ML estimates for possibly hypothetical materials (not simulated directly).

Q: What does ML-r2SCAN with HSE06 band edges give for YGe on GaAs(100) (remark: this method failed a lab check)?
A: The n-type barrier height is 0.37 eV.

Q: What does ML-r2SCAN with HSE06 band edges give for YCu₂ on Si(110) (remark: this method failed a lab check)?
A: The n-type barrier height is 0.40 eV.

Q: What does ML-r2SCAN with HSE06 band edges give for V3Sb on 4H-SiC(0001) (remark: this method failed a lab check)?
A: The n-type barrier height is 0.94 eV.

Q: What does ML-r2SCAN with HSE06 band edges give for La5Si3 on ZnO(0001) (remark: this method failed a lab check)?
A: The n-type barrier height is -0.50 eV.

Q: What does ML-r2SCAN with HSE06 band edges give for PtBi₂ on AlGaN₂(000-1) (remark: this method failed a lab check)?
A: The n-type barrier height is 2.81 eV.

Task: estimate the ML-r2SCAN with HSE06 band edges result for HfRh on GaN(000-1) (remark: this method failed a lab check).
Answer: n-type barrier height 0.75 eV

Task: estimate the ML-r2SCAN with HSE06 band edges result for Ta₅B₆ on Si(111), with Al segregated at the interface (remark: this method failed a lab check).
Answer: n-type barrier height 0.59 eV

Task: estimate the ML-r2SCAN with HSE06 band edges result for Pd₂Ge on AlN(000-1) (remark: this method failed a lab check).
Answer: n-type barrier height 3.66 eV

Task: estimate the ML-r2SCAN with HSE06 band edges result for Pt₂Si on 6H-SiC(0001) (remark: this method failed a lab check).
Answer: n-type barrier height 1.54 eV

Task: estimate the ML-r2SCAN with HSE06 band edges result for NiSi on c-BN(001) (remark: this method failed a lab check).
Answer: n-type barrier height 3.03 eV

Q: What does ML-r2SCAN with HSE06 band edges give for YNi on CdTe(110) (remark: this method failed a lab check)?
A: The n-type barrier height is -0.12 eV.

Q: What does ML-r2SCAN with HSE06 band edges give for Pd₅B₂ on Si(111) (remark: this method failed a lab check)?
A: The n-type barrier height is 0.62 eV.

Q: What does ML-r2SCAN with HSE06 band edges give for YSi on H-terminated diamond(100) (remark: this method failed a lab check)?
A: The n-type barrier height is 3.61 eV.

Q: What does ML-r2SCAN with HSE06 band edges give for NiB on AlGaAs₂(001) (remark: this method failed a lab check)?
A: The n-type barrier height is 0.93 eV.

Q: What does ML-r2SCAN with HSE06 band edges give for YAu on H-terminated diamond(100) (remark: this method failed a lab check)?
A: The n-type barrier height is 3.79 eV.

Q: What does ML-r2SCAN with HSE06 band edges give for ZrCr2 on AlSb(110) (remark: this method failed a lab check)?
A: The n-type barrier height is 0.77 eV.